Values estimated by a neural network.

At the ML-r2SCAN level, Cd<sub>2</sub>GePtAu<sub>4</sub>S<sub>8</sub> [P-4] shows a maximum e<sub>31</sub>,f of 0.288 C/m².

At the ML-r2SCAN level, NaCu<sub>3</sub>IrSe<sub>4</sub> [P-43m] shows a crystal density of 6.34 g/cm3.